Surrogate-model predictions

estimated HSE06 run on monoclinic HfO2, complex of a single Ni atom replacing Hf and interstitial O at nearest-neighbour separation (remark: shallow levels aren't counted) finished: 0/-1 charge-state transition energy above the VBM = 1.66 eV